Estimates only: a machine-learned model predicted what each named method would give, and no value below is a calculation or measurement. Some random noise has been added.

At the ML-estimated r2SCAN level, the solute segregation energy (energy with the dopant at its preferred interface site less that with it in the semiconductor) for substitutional As on the Si site at the interface between amorphous Ta0.8B0.2O2.3 and Si3Ge(001) (remark: an idealized interface; a learned potential made the glass) is -0.9 eV.
The ML-estimated r2SCAN segregation energy per dopant atom for the Mn_i defect at the boundary between Si(111) and a film of ScPt3 (relaxed from COD 1523300) (remark: an idealized interface) is -1.81 eV.
ML-estimated HSE06 predicts the complex binding energy (sum of the two neutral formation energies minus that of the neutral pair) for Si substituting for Sc paired with a vacancy on the Sc sublattice at nearest-neighbour distance in bixbyite Sc2O3 to be 4.1 eV.
The value we adopt for the ML-estimated r2SCAN best-site segregation energy (interface minus semiconductor interior) of a single Al interstitial at the plane of contact between amorphous SnO2 and Si(001) (remark: an idealized interface; a learned potential made the glass) is about -5.2 eV.
We report the ML-estimated r2SCAN+rVV10 work of adhesion (energy per area to part the interface into relaxed surfaces, leaving the impurity where the energy is lower) for a film of Pb(001) on TaN(110) (rock salt structure) with a sheet density of 1.1e15 S atoms per cm² at the interface (remark: this method has passed no lab check, and failed one on pairs that react) as about 1.3 J/m2.
ML-estimated HSE06 | the nearest-neighbour pair of Pt on the Ga sublattice and substitutional Si on the P site in zinc-blende GaP | pair binding energy (energy of the isolated neutral defects minus that of the neutral pair) | about 0.61 eV
